# Values estimated by a neural network for known or invented materials

ML-r2SCAN run on TlCd2SbO6 in R3 (remark: without LO-TO splitting) finished: highest zone-center phonon = 642 cm-1
ML-r2SCAN run on AlHO in P4/nmm (remark: without LO-TO splitting) finished: highest zone-center phonon = 1876 cm-1
ML-r2SCAN run on ZnRhF6 in P-31c (remark: without LO-TO splitting) finished: highest zone-center phonon = 628 cm-1
ML-r²SCAN+rVV10 run on H14C12BrN11 in P-4m2 (remark: without LO-TO splitting) finished: highest zone-center phonon = 3516 cm-1
ML-r2SCAN run on LaBiO3 in R3c (remark: without LO-TO splitting) finished: highest zone-center phonon = 573 cm-1
ML-r2SCAN run on Al2Ga2BiNO12 in Aea2 (remark: without LO-TO splitting) finished: highest zone-center phonon = 1152 cm-1
ML-r²SCAN+rVV10 run on Ca2ZrF8·6H2O in C2/c (remark: without LO-TO splitting) finished: highest zone-center phonon = 3561 cm-1
ML-r²SCAN+rVV10 run on Tl6SeCl4 in Pnc2 (remark: without LO-TO splitting) finished: highest zone-center phonon = 177 cm-1
ML-HSEsol run on SnAl2C3 in Cmc21 (remark: without LO-TO splitting) finished: highest zone-center phonon = 980 cm-1
ML-r2SCAN run on CaPtF5 in C2/c (remark: without LO-TO splitting) finished: highest zone-center phonon = 601 cm-1
ML-r²SCAN+U run on C4H6Mn2O6 in P2_1/c (remark: without LO-TO splitting) finished: highest zone-center phonon = 3559 cm-1
ML-HSE06+D3 run on Er2SnS5 in Imm2 (remark: without LO-TO splitting) finished: highest zone-center phonon = 392 cm-1